Task: estimate the ML-r2SCAN+rVV10 result for the (001) surface of LiSrCuO2 (P-1).
Answer: surface energy 0.80 J/m2

Q: What does ML-r2SCAN with HSE06 band edges give for O on S's site in Y3CuGeS7 (P63) (remark: further charges may be stable)?
A: The transition level above valence band (0/-1) is 2.77 eV.

Task: estimate the ML-r2SCAN with HSE06's shift result for hafnium magnesium aluminum oxide glass (Mg/(Hf+Mg+Al) = 0.43, Al/(Hf+Mg+Al) = 0.06) (remark: a learned potential made the glass; this method failed a lab check).
Answer: predicted Tauc gap 5.59 eV

Q: What does ML-r²SCAN give for Zr₂Ti₃TlRuPb (#11)?
A: The predicted band gap is 0.00 eV.

Task: estimate the ML-HSE06 result for a fluorine interstitial (Fᵢ) in Cs₃SiF₇ (#127) (remark: further charges may be stable).
Answer: transition level above valence band (+1/0) 0.67 eV

Q: What does ML-r²SCAN give for Ac(OH)₂F (#11)?
A: The electronic permittivity is 2.89.

Task: estimate the ML-r²SCAN result for Mg₃GaAl (#71).
Answer: plasma frequency 6.74 eV

Q: What does ML-r2SCAN+rVV10 with HSE06 band edges give for a fluorine dopant on a selenium site (F_Se) in germanium(IV) selenide (#122) (at the defect's most favorable μ limit) (remark: further charges may be stable)?
A: The formation energy with Fermi level in mid gap is 1.17 eV.